Surrogate-model predictions

Compound	Method	Remark	Result
Ti₃B₄ (001) [Immm]/MoP (10-10) [P-6m2]	surrogate r2SCAN+rVV10	-	work of interfacial separation 4.32 J/m^2
P4/nmm PrOCl(001) on F-43m InP(110)	surrogate r2SCAN+rVV10	-	work of interfacial separation 0.38 J/m^2
Pd₃S (001) [Cmcm]/Sb₂Te₃ (0001) [R-3m]	surrogate r2SCAN+rVV10	this method failed a lab check: work of separation	work of interfacial separation 1.32 J/m^2
rock salt-structured KBr (110) covered by Li (110)	surrogate r2SCAN+rVV10	this method failed a lab check: a work of adhesion's change between two substrates	work of separation (WoS) 0.36 J/m^2
Cd (0001) [P6₃/mmc]/YB₁₂ (111) [Fm-3m]	surrogate r2SCAN+rVV10	-	work of interfacial separation 1.76 J/m^2
Ti₅Si₃ (10-10) [P6₃/mcm]/ScAlO₃ (001) [Pnma]	surrogate r2SCAN+rVV10	this method failed a lab check: work of separation	work of interfacial separation 2.76 J/m^2
GeSb₂Te₄ (0001) [R-3m]/Ag₃PS₄ (010) [Pmn2₁]	surrogate r2SCAN+rVV10	-	work of interfacial separation 0.29 J/m^2
rock salt-structured ZrC (110) covered by Al₃Sc (111)	surrogate r2SCAN+rVV10	this method has passed no lab check, and failed one on pairs that react	work of separation (WoS) 3.76 J/m^2
rock salt-structured HfC (001) covered by Al (001)	surrogate r2SCAN+rVV10	this method has passed no lab check, and failed one on pairs that react	work of separation (WoS) 2.17 J/m^2
Fm-3m ScSb(100) on P63/mmc Cd(0001)	surrogate r2SCAN+rVV10	-	work of interfacial separation 0.81 J/m^2
Be (0001) [P6₃/mmc]/SrZnO₂ (100) [Pnma]	surrogate r2SCAN+rVV10	this method failed a lab check: work of separation	work of interfacial separation 1.8 J/m^2
PdHg (110) [P4/mmm]/Pr (0001) [P6₃/mmc]	surrogate r2SCAN+rVV10	-	work of interfacial separation 2.44 J/m^2
Cmcm FeAl6(001) on P4132 Ta3Al2C(110)	surrogate r2SCAN+rVV10	-	work of interfacial separation 3.85 J/m^2
HfN (100) [Fm-3m]/HoTl (111) [Pm-3m]	surrogate r2SCAN+rVV10	-	work of interfacial separation 1.8 J/m^2
Mn₃Ga (001) [I4/mmm]/TaN (100) [Fm-3m]	surrogate r2SCAN+rVV10	-	work of interfacial separation 2.73 J/m^2
Mg₂Sn (111) [Fm-3m]/La₂O₂Se (0001) [P-3m1]	surrogate r2SCAN+rVV10	-	work of interfacial separation 0.88 J/m^2